{"compound": "ZrMnCoGe2", "space_group": "I-4m2", "method": "ML-r²SCAN", "cohesive energy [eV/atom]": 4.71}
{"compound": "PbTaBi2 intermetallic", "space_group": "P-6m2", "method": "ML-r²SCAN", "daylight through a 10 nm film [%]": 20.5}
{"compound": "Y2CuGe2", "space_group": "Cmmm", "method": "ML-r²SCAN", "width of hyperbolic range [eV]": 0.000}
{"compound": "Sc2MgGa3 intermetallic", "space_group": "P3m1", "method": "ML-r²SCAN", "elastic constant (C11) [GPa]": 155}
{"compound": "Chevrel-phase SnMo6S8", "method": "ML-r²SCAN", "net magnetic moment [μB per atom]": 0.000}
{"compound": "LaYMg4 intermetallic", "space_group": "F-43m", "method": "ML-r²SCAN", "sunlight absorbed by an opaque piece [%]": 34.1}
{"compound": "Ca5AuZn2", "space_group": "I4/mcm", "method": "ML-r²SCAN", "elastic constant (C66) [GPa]": 17.3}
{"compound": "Th3Al2", "space_group": "P4/mbm", "method": "ML-r²SCAN", "states at the Fermi level [per eV per atom]": 1.16}
{"compound": "NbNiCoIn intermetallic", "space_group": "F-43m", "method": "ML-r²SCAN", "reflectance (450 nm) [%]": 51.4}
{"compound": "Cmce P (010) grown on Fd-3m Ge (100)", "method": "ML-r²SCAN+rVV10", "interface dipole [eV]": 0.16}
{"compound": "Rb3Sn11Rh7AuO7", "space_group": "P2", "method": "ML-r²SCAN", "transverse sound speed [km/s]": 1.94}
{"compound": "Y2Zn2SbAsO2", "space_group": "P4mm", "method": "ML-r²SCAN", "electron mass (in the ab plane) [m_e]": 0.30}